Surrogate-model predictions

InGaZnO4 in P2/m, Be on In's site next to Li on Zn's site, an ordered alloy
functional: ML-estimated HSE06
association energy for Be_In(0) + Li_Zn(-1) → Be_In–Li_Zn(-1): 0.25 eV

wurtzite AlN, 1NN complex of the N vacancy with C at an interstitial site
functional: estimated HSE06
energy released by the reaction v_N(+1) + C_i(-1) → v_N–C_i(0): 3.09 eV

monoclinic ZrO2 in P21/c, Lu_Zr-O_i pair
functional: ML-predicted HSE06
energy gain upon Lu_Zr(0) + O_i(+2) → Lu_Zr–O_i(+2): 0.7 eV

rutile GeO2, Sc at a site normally held by Ge adjacent to Co at an interstitial site
functional: surrogate HSE06
remark: shallow levels aren't counted
+2/+1 thermodynamic level (from VBM): 0.8 eV

rhombohedral LaAlO3, diffusing Pt interstitials in charge state 0
functional: ML-estimated HSE06
migration barrier: 1.47 eV

monoclinic HfO2 in P21/c, first-neighbour pair formed by one Ta atom in place of a host Hf atom and Cd at a site normally held by Hf
functional: ML-estimated HSE06
remark: shallow levels aren't counted
transition level below conduction band (-1/-2): 0.66 eV

monoclinic Ga2O3, interstitial lithium beside selenium in place of one oxygen atom
functional: surrogate HSE06
equilibrium binding energy at mid-gap: 0.07 eV

zircon, ZrSiO4, interstitial nickel next to an extra, interstitial nickel atom
functional: surrogate HSE06
fixed-charge binding energy (q = -2): 0.52 eV

wurtzite GaN in P63mc, C_N-La_Ga complex
functional: estimated HSE06
remark: shallow levels aren't counted
ε(+1/0) referenced to the valence band edge: 0.57 eV

In2O3 in Ia-3, interstitial Cr diffusion, bixbyite, charge +4
functional: surrogate HSE06
hopping barrier for long-range diffusion: 1.46 eV

zinc-blende AlAs, Na_Al-Li_i pair
functional: ML-predicted HSE06
remark: shallow levels aren't counted
ε(+1/0) − E_V: 0.17 eV

corundum (Al2O3), interstitial H next to interstitial N
functional: ML-estimated HSE06
binding energy associated with H_i(+1) + N_i(+1) → H_i–N_i(+2): 0.23 eV